Surrogate-model predictions

Q: What does ML-estimated r2SCAN+rVV10 give for ThSe(100) (Fm-3m) deposited on TmAu(111) (Pm-3m)?
A: The work of separation W_sep is 1.63 J m-2.

Task: estimate the ML-estimated r2SCAN+rVV10 result for Au2O3(100) (Fdd2) deposited on YCuS2(100) (Pnma).
Answer: work of separation W_sep 2.76 J m-2